Estimates for ideal, clean interfaces

[ML-predicted r2SCAN+rVV10] Im-3m V(111) deposited on Fm-3m ZrO2(111) (remark: this method failed a lab check: work of separation): work of separation (WoS) = 2.2 J m-2
[ML-predicted r2SCAN+rVV10] CaSnO3(001) with a Rh(001) overlayer (remark: this method failed a lab check: a work of adhesion's change between two substrates): interfacial cleavage energy = 2.3 J m-2
[ML-predicted r2SCAN+rVV10] Fd-3m LiZn(110) on Im-3m Cr(100): work of separation (WoS) = 2 J m-2
[ML-predicted r2SCAN+rVV10] Pt(001) on YAlO3(010) (orthorhombic perovskite structure) (remark: this method failed a lab check: a work of adhesion's change between two substrates): interfacial cleavage energy = 2.4 J m-2
[ML-predicted r2SCAN+rVV10] P6/mmm VB2(10-12) deposited on I-42d CuAlTe2(001) (remark: this method failed a lab check: work of separation): work of separation (WoS) = 2.3 J m-2
[ML-predicted r2SCAN+rVV10] P-3m1 PdTe2(0001) deposited on R-3m PtCoO2(0001): work of separation (WoS) = 3.4 J m-2
[ML-predicted r2SCAN+rVV10] Cu(111) on TiSi(210) (FeB structure) (remark: this method has passed no lab check, and failed one on pairs that react): interfacial cleavage energy = 2.9 J m-2
[ML-predicted r2SCAN+rVV10] Pnma HfSi(210) deposited on R-3m BaTiF6(10-10) (remark: this method failed a lab check: work of separation): work of separation (WoS) = 0.7 J m-2